# ML estimates for known or invented materials (not simulated directly)

| Formula | Method | Remark | Schottky barrier Φn [eV] |
|---|---|---|---|
| I41md NbAs(001) on P42/mnm CoF2(110) | ML-r2SCAN+rVV10 with HSE06 band edges | this method failed a lab check | 2.55 |
| Cmcm YSi(001) on P42/mnm NiF2(101) | ML-r2SCAN+rVV10 with HSE06 band edges | this method failed a lab check | 2.08 |
| film of CoSn2(110) [I4/mcm] on Ar(100) [Fm-3m] | ML-r2SCAN+rVV10 with HSE06 band edges | this method failed a lab check | 3.74 |
| film of MoC(11-20) [P-6m2] on Sr2Ge(001) [Pnma] | ML-r2SCAN+rVV10 with HSE06 band edges | this method failed a lab check | 0.43 |
| Fm-3m Al(100) on F-43m AlAs(110) | ML-r2SCAN+rVV10 with HSE06 band edges | this method failed a lab check | 0.78 |
| Fm-3m Pt(111) on Pnma YCrO3(100) | ML-r2SCAN+rVV10 with HSE06 band edges | this method failed a lab check | 2.50 |
| film of Na(110) [Im-3m] on AlInN2(110) [Pmc21] [wurtzite (10-10)] | ML-r2SCAN+rVV10 with HSE06 band edges | this method failed a lab check | 0.48 |
| film of RuO2(110) [P42/mnm] on Ca4Al6O13(100) [I-43m] | ML-r2SCAN+rVV10 with HSE06 band edges | this method failed a lab check | 3.56 |
| film of TiIr3(100) [Pm-3m] on CuInS2(110) [I-42d] | ML-r2SCAN+rVV10 with HSE06 band edges | this method failed a lab check | 0.02 |
| film of CuAu3(111) [Pm-3m] on LaGaO3(110) [Pnma] | ML-r2SCAN+rVV10 with HSE06 band edges | this method failed a lab check | 2.49 |
| P4/mmm Ba2Nb5O9(001) on Fm-3m Mg2Sn(111) | ML-r2SCAN+rVV10 with HSE06 band edges | this method failed a lab check | 0.23 |
| film of LuMg(100) [Pm-3m] on BeO(11-20) [P63mc] | ML-r2SCAN+rVV10 with HSE06 band edges | this method failed a lab check | 3.98 |
| film of VH2(111) [Fm-3m] on InF3(01-12) [R-3c] | ML-r2SCAN+rVV10 with HSE06 band edges | this method failed a lab check | 0.76 |
| film of Ta(110) [Im-3m] on Mg4Nb2O9(0001) [P-3c1] | ML-r2SCAN+rVV10 with HSE06 band edges | this method failed a lab check | 0.71 |
| film of AuSn(10-10) [P63/mmc] on Bi2TeO5(100) [Aem2] | ML-r2SCAN+rVV10 with HSE06 band edges | this method failed a lab check | 0.48 |
| film of Pt(110) [Fm-3m] on BaMg2P2(0001) [P-3m1] | ML-r2SCAN+rVV10 with HSE06 band edges | this method failed a lab check | 0.54 |
| film of Ni3N(0001) [P6322] on SrIn2O4(001) [Pnma] | ML-r2SCAN+rVV10 with HSE06 band edges | this method failed a lab check | 0.40 |
| film of Pd4Se(001) [P-421c] on CaMg2Bi2(0001) [P-3m1] | ML-r2SCAN+rVV10 with HSE06 band edges | this method failed a lab check | 0.74 |
| Fm-3m Al(100) on Fm-3m Cs2PbCl6(110) | ML-r2SCAN+rVV10 with HSE06 band edges | this method failed a lab check | -0.16 |
| film of Pd4S(001) [P-421c] on HfO2(101) [P42/nmc], lattice match 4 | ML-r2SCAN+rVV10 with HSE06 band edges | this method failed a lab check | 2.83 |
| film of Ta(110) [Im-3m] on Bi2TeO6(010) [Cmce] | ML-r2SCAN+rVV10 with HSE06 band edges | this method failed a lab check | 0.25 |
| film of MoB(001) [I41/amd] on LaYO3(100) [Pnma] | ML-r2SCAN+rVV10 with HSE06 band edges | this method failed a lab check | 2.86 |
| film of AuSn(10-11) [P63/mmc] on Sr2GeSe4(100) [Ama2], lattice match 2 | ML-r2SCAN+rVV10 with HSE06 band edges | this method failed a lab check | 0.82 |
| Pnma NiGe(001) on I-42d CdSnAs2(100) | ML-r2SCAN+rVV10 with HSE06 band edges | this method failed a lab check | -0.21 |
| film of Pt(111) [Fm-3m] on Li3Sb(110) [Fm-3m], lattice match 2 | ML-r2SCAN+rVV10 with HSE06 band edges | this method failed a lab check | 0.58 |
| film of SrTl(110) [Pm-3m] on La2O3(110) [Ia-3] | ML-r2SCAN+rVV10 with HSE06 band edges | this method failed a lab check | 0.96 |
| film of SrSn(010) [Cmcm] on Li2O(111) [Fm-3m] | ML-r2SCAN+rVV10 with HSE06 band edges | this method failed a lab check | 2.51 |
| film of CrB(021) [Cmcm] on LiI(100) [Fm-3m] | ML-r2SCAN+rVV10 with HSE06 band edges | this method failed a lab check | 2.30 |
| Pm-3m Ti3AlN(100) on Pnma BaI2(100) | ML-r2SCAN+rVV10 with HSE06 band edges | this method failed a lab check | 0.78 |
| film of MnPt(101) [P4/mmm] on InSe(0001) [P-6m2] | ML-r2SCAN+rVV10 with HSE06 band edges | this method failed a lab check | -0.06 |
| film of Nb2Se3(10-1) [P21/m] on BaTiO3(100) [P4mm] | ML-r2SCAN+rVV10 with HSE06 band edges | this method failed a lab check | 0.89 |
| film of LaSb(100) [Fm-3m] on Bi4Si3O12(100) [I-43d] | ML-r2SCAN+rVV10 with HSE06 band edges | this method failed a lab check | 1.69 |